Estimates, from a fitted model

# ML-estimated stiffness coefficient C12 [GPa]; ML-estimated Debye characteristic temperature [K]
AuSi is 90 233
K9Co2Pt3F25 is 21 255
Pr0.5Ta0.5 is 52 168
Sb0.2Bi0.8P is 29 192
LiCaF3 is 40 548
Br2S is 4.9 126
Co2SF10 is 18 287
Mo5GeAs2 is 150 411
Be3GaSb3 is 37 347
Fe1.81Ni0.19 is 130 420
YFe2Si20 is 64 595
Nb0.73Mo0.27 is 140 308
antimony nitride (SbN) (Fm-3m, cubic) is 40 329
CrCoRh is 160 469
Mg2O is 56 621
ordered Cs0.5K0.5F is 15 230